Estimated by a model fitted to DFT

{"formula": "θ-Al2O3", "sg": "C2/m", "case": "Br on the O sublattice and the Na-on-Al substitution side by side", "xc": "ML-predicted HSE06", "defect-pair binding energy for Br_O(+2) + Na_Al(+1) → Br_O–Na_Al(+3) [eV]": 2.51}